Estimated by a model fitted to DFT

quartz (silica) (P3221), defect pair of Li in an interstitial position and Al at the Si position / surrogate HSE06 hybrid DFT / Eb (Al_Si′ + Li_i^{•} ⇌ (Al_Si-Li_i)^{×}, positive means attraction) 1.28 eV
corundum (alumina), defect pair of Ni in an interstitial position and Ge at the Al position / surrogate HSE06 hybrid DFT (remark: shallow levels aren't counted) / (2+/1+) double donor level above the valence band 3.48 eV
hexagonal lanthanum oxide, interstitial Br diffusion, triply positive / ML-estimated r2SCAN meta-GGA / migration barrier 1.62 eV
periclase (magnesium oxide), defect pair of Ni in an interstitial position and Zn at the Mg position / ML-estimated HSE06 hybrid DFT (remark: shallow levels aren't counted) / (1+/0) donor level below the conduction band 2.5 eV